Values estimated by a neural network for possibly hypothetical materials (not simulated directly)

[ML-r²SCAN] Pb3Pd2AuBN2(0 0 1) slab (space group P2/m): surface energy per unit area = 0.31 J/m2
[an ML model of the study of adsorption in HSE06+D4 (starting from r²SCAN's structures)] NaBaHgBi(0001) slab (space group P6_3/mmc): HSE06+D4 adsorption energy of sulfur = -0.99 eV
[ML-r²SCAN] Ga2SiO5 (space group P-1), gallium–silicon anti-site defect pair, charge: 0: total energy change on exchanging the positions of two nearby atoms = 1.43 eV
[ML-r²SCAN] Gd2V2O2Se3 (space group P6_3/mmc): heat of formation = -2.29 eV/atom
[an ML model of a learned potential] glassy Ge29As10Se61 (at.%): ρ_mass = 4.14 g/cm3
[ML-r²SCAN+rVV10] BL Nb3RhSe8 (remark: this method failed a lab check): work of separation W_sep = 0.356 J/m2
[ML-r²SCAN+rVV10] Cs3Tl6Cu2Se3F9 (space group C2): heat of formation = -1.74 eV/atom
[ML-r²SCAN+rVV10] Ba3N4 (space group Fdd2), at 300 K: lattice thermal conductivity without isotope scattering = 1.47 W m-1 K-1
[ML-r²SCAN] BaInAlI6 (space group P42/mnm): heat of formation = -1.13 eV/atom
[ML-r²SCAN] ScZn4 (space group I4/m), neutral zinc vacancy, Zn-rich: E_f = 0.80 eV
[ML-r²SCAN+rVV10] NaSiNbO5 (space group Cc): B_0 = 95 GPa
[ML-r²SCAN] Ta4C2AsP (space group P-6m2): heat of formation = -0.77 eV/atom